Estimates, from a fitted model

Columns: ML-estimated band gap [eV]; ML-estimated highest optical phonon frequency [cm⁻¹]; ML-estimated bulk modulus K [GPa]
Al4Te7: 2.02 370 24.2
Rb2AgBiBr6: 2.10 180 23.4
Ba2O2Pb: 0.97 450 43.7
Cu0.675Ga0.434Al0.186Ge0.365S2: 2.34 470 67
HfS1.97O0.03: 1.99 350 37.9
In2Sb3Se7I: 1.40 230 28.9
ClInLu2S4: 2.37 350 56
SrZnGeSe4: 2.45 300 35.4
Sn0.15Pb0.85S: 0.68 160 47.8
Ag2Se4SiSr: 1.60 400 44.6
DyO12Re3: 3.66 1100 39.8
K2Pd1.2Zn1.8Se4 (Fddd): 1.63 280 25.8
Mn0.23SiHg0.77N2 (Pna2_1): 2.30 1000 159
Ni0.8Co0.2Se2: 0.36 270 83
Al0.93In0.07As0.75Sb0.25: 1.74 380 69
Ga4MgTe7: 1.50 290 33.4
Cs2SnI4.9Br1.1 (Fm-3m): 1.42 180 10.6
Ba2OSe: 3.21 330 47.5
Zn0.92Mn0.08Se: 2.75 240 64
AgInGeSe0.02S3.98: 2.57 400 36.8
Eu3Ga4Te3S6: 1.91 340 41.1
Br12K4Pb3Sn: 2.54 160 15.9
AlInSe4Tl2: 1.59 370 26.9
Bi0.56Sb1.44Te3: 0.16 160 38.7
Cd0.9Mg0.1Se: 1.97 270 53
NbS4Tl3: 2.19 410 23.5
Cu2HgSn0.2Pd0.8SSe3 (Cm): 0.65 320 70
Sm0.2Lu0.8InO3: 4.09 660 172
Li1.99Na0.01ZrO3: 5.63 680 98
Te0.75Se0.25: 0.66 180 19.9
Ba2CuS5Sn: 1.59 380 47.6
ZnAs0.96P0.04: 0.91 290 69